Estimated by a model fitted to DFT

Sr(111) on Ni2Si(101) (Co2Si structure) by estimated r²SCAN+rVV10 (remark: this method has passed no lab check, and failed one on pairs that react) → W_sep 2.3 J/m2
cubic Laves phase MgCu2(111)/body-centered cubic V(110) by estimated r²SCAN+rVV10 → W_sep 4 J/m2
Pm-3m NdCd(100) on P4/mmm TiAlN2(110) [rock salt (100)] by estimated r²SCAN+rVV10 → W_sep 1.6 J/m2
413 MAX phase AlTi4N3(0001)/orthorhombic LaYO3(110) by estimated r²SCAN+rVV10 (remark: this method failed a lab check: work of separation) → W_sep 2.4 J/m2
Fd-3m NdMg2(111) on P21/m ZrTe3(10-1) by estimated r²SCAN+rVV10 → W_sep 2 J/m2
orthorhombic SrHfO3(010)/cubic SrO(100) by estimated r²SCAN+rVV10 → W_sep 1.2 J/m2
L12 NbRh3(110)/monoclinic Ti8Se3(001) by estimated r²SCAN+rVV10 → W_sep 4.2 J/m2
tetragonal Ba2Nb5O9(001)/orthorhombic FeB(210) by estimated r²SCAN+rVV10 → W_sep 1.7 J/m2